Approximate values from a learned model (not first-principles results).

In(SeH)Se in #33 | ML-r2SCAN shifted to the HSE06 gap | energy at which direct absorption first reaches 1 per micrometre 2.3 eV